Surrogate-model predictions for materials that may not exist.

ML-r²SCAN run on monoclinic TaTlYb2O6 (#14), neutral O monovacancy, O-rich finished: defect formation enthalpy ΔHf = 3.0 eV
ML-r2SCAN+rVV10 run on tetragonal Sr4SbNO (#107) finished: predicted band-gap energy = 1.2 eV
ML-r²SCAN run on amorphous aluminum magnesium oxynitride (Mg/(Al+Mg) = 0.3, N/(N+O) = 0.17) (remark: a learned potential made the glass) finished: static k value = 9
ML-r²SCAN run on KTaO3 (P21/c), (010) surface finished: E_vac − E_VBM = 4.8 eV
ML-r²SCAN run on CsBiOF4 (Pmma) finished: static εr = 7
ML-r2SCAN+rVV10 run on amorphous Al0.49Hf0.36In0.1Ta0.05O1.73 (remark: a learned potential made the glass) finished: volumetric mass density = 6.5 g/cm³
ML-HSE run on tetragonal beryllium diphosphide (#88), substitutional Si on the P site (remark: further charges may be stable) finished: (0/1-) thermodynamic transition level above the valence band edge = 0.7 eV
an ML model of a learned potential run on amorphous Si0.13As0.09Te0.78 finished: volumetric mass density = 5.1 g/cm³
ML-r²SCAN run on orthorhombic Ru2Os4Ca3O14 (#47) finished: modulus of rigidity = 81 GPa
ML-HSE run on monoclinic ordered ZnMo0.25W0.75O4 (#5), (100) facet, from the bulk band edges finished: E_vac − E_VBM = 8.3 eV
ML-r²SCAN run on S-doped Au at 900 K finished: grain-boundary segregation free energy ΔG_seg = -0.6 eV
ML-r2SCAN+D3 run on amorphous Ga0.08Ge0.14Se0.56S0.22 (remark: a learned potential made the glass) finished: per-atom formation energy = -0.2 eV/atom
ML-r2SCAN+rVV10 run on amorphous Al0.14Te0.62Se0.24 (remark: a learned potential made the glass) finished: Young's modulus (Y) = 20 GPa
ML-r²SCAN run on monoclinic ordered Ta0.5Nb0.5Se3 (#6) finished: average linear thermal expansion coefficient at 300 K = 13 ×10⁻⁶ K⁻¹
ML-r2SCAN+rVV10 with HSE06 band edges run on I4/mmm ZrH2(101)/P31c Si3N4(10-10) interface (remark: this method failed a lab check) finished: ΦBn = 3.9 eV
ML-r²SCAN run on La6Zr4Al3IrAu18 (P-3m1) finished: modulus of rigidity = 30 GPa